Surrogate-model predictions

1. Cmcm Nb2B3(010) on Fd-3m Si(111): estimated r2SCAN+rVV10 (remark: this method failed a lab check: work of separation) work of separation 3.6 J/m²